Neural-network predictions for materials that may not exist (not calculations).

| compound | space group | functional | remark | result |
|---|---|---|---|---|
| TiRu deposited on AlSb (001) | - | ML-r²SCAN with HSE06 band edges | this method failed a lab check | n-type barrier height 1.07 eV |
| GdHf6Mg2Ta3O23 | P1 | ML-r2SCAN | - | estimated E_gap 4.31 eV |